Surrogate-model predictions

| formula | system | method | result |
|---|---|---|---|
| germanium | Bi on Ge's site next to interstitial C | surrogate HSE06 | stabilization energy of the pair in Bi_Ge(+1) + C_i(-1) + e⁻ → Bi_Ge–C_i(-1) 0.73 eV |
| alpha-quartz SiO2 | single Si vacancy with Al substituting for Si as its nearest neighbour | ML-estimated HSE06 | stabilization energy of the pair in Al_Si(0) + v_Si(0) → Al_Si–v_Si(0) 1.82 eV |
| Hf0.5Zr0.5O2 in hafnia's polar orthorhombic form, with Hf and Zr in alternate (001) planes | Mg replacing a Zr atom next to a vacancy on the Zr site | ML-HSE06 | binding energy for all-neutral constituents 1.57 eV |
| hafnon, HfSiO4 | Be_Hf-In_Si complex | ML-HSE06 | binding energy (positive if they attract) (Be_Hf(0) + In_Si(0) → Be_Hf–In_Si(0)) 1.86 eV |